Estimates, from a fitted model

Columns: ML-estimated c lattice parameter [Å]; ML-estimated point of fusion [K]
Sc$_2$FeF$_9$ [P-3m1] is 8.94 1400
YbV$_2$ [P6$_3$/mmc] is 6.78 1400
ErGa3.1Cu8.9 [I4/mmm] is 7.18 1200
YMoGe [P4/nmm] is 8.10 2000
GdMnTeAs [P4/nmm] is 9.43 1600
SrCu$_2$P$_2$ [I4/mmm] is 10.94 1400
RbSmTe$_2$ [R-3m] is 27.14 1500
Os$_{0.69}$Ir$_{0.31}$ [P6$_3$/mmc] is 5.74 2900
SrCdSn [P-62m] is 5.52 1200
TaCrSi [P6$_3$/mmc] is 5.31 2200